* PbTiO3/LaGaO3 on SrTiO3(001): an ML model of a dielectric-dependent hybrid + SOC (remark: this method failed a lab check) conduction band step from PbTiO₃ to LaGaO₃ 2.13 eV
* LaScO₃/CaₓPb₁₋ₓSnO₃ (x = 0.5) heterojunction on a (001) LaAl₀.₅In₀.₅O₃ substrate: an ML model of a dielectric-dependent hybrid + SOC (remark: this method failed a lab check) conduction band step from LaScO₃ to Ca₀.₅Pb₀.₅SnO₃ -2.16 eV
* AgTaO₃/NaTaₓSb₁₋ₓO₃ (x = 0.25) heterojunction on a (001) PrScO₃ substrate: an ML model of a dielectric-dependent hybrid + SOC (remark: this method failed a lab check) conduction band step from AgTaO₃ to NaTa₀.₂₅Sb₀.₇₅O₃ -0.67 eV
* BaₓPb₁₋ₓTiO₃ (x = 0.5)/KNbO₃ heterojunction on a (001) Sr₀.₅Pb₀.₅Zr₀.₂₅Sn₀.₇₅O₃ substrate: an ML model of a dielectric-dependent hybrid + SOC (remark: this method failed a lab check) conduction band step from Ba₀.₅Pb₀.₅TiO₃ to KNbO₃ -0.33 eV
* La0.5Bi0.5Ga0.5Y0.5O3/Ba0.5Pb0.5TiO3 on Ba0.5Sr0.5ZrO3(001): an ML model of a dielectric-dependent hybrid + SOC (remark: this method failed a lab check) conduction band step from La₀.₅Bi₀.₅Ga₀.₅Y₀.₅O₃ to Ba₀.₅Pb₀.₅TiO₃ -1.23 eV
* β-AlₓIn₁₋ₓGaO₃ (x = 0.75)/β-Al₁.₅In₀.₂₅Ga₀.₂₅O₃ heterojunction on a (001) β-AlGaO₃ substrate: an ML model of a dielectric-dependent hybrid + SOC (remark: this method failed a lab check) conduction band step from β-Al₀.₇₅In₀.₂₅GaO₃ to β-Al₁.₅In₀.₂₅Ga₀.₂₅O₃ 0.47 eV
* β-(AlₓGa₁₋ₓ)₂O₃ (x = 0.25)/β-AlₓIn₁₋ₓGaO₃ (x = 0.75) heterojunction on a (010) β-Al₀.₅In₀.₅GaO₃ substrate: an ML model of a dielectric-dependent hybrid + SOC (remark: this method failed a lab check) conduction band step from β-Al₀.₅Ga₁.₅O₃ to β-Al₀.₇₅In₀.₂₅GaO₃ 0.09 eV
* Ba0.5Ca0.5TiO3/CaZrO3 on AgNbO3(001): an ML model of a dielectric-dependent hybrid + SOC (remark: this method failed a lab check) conduction band step from Ba₀.₅Ca₀.₅TiO₃ to CaZrO₃ 2.17 eV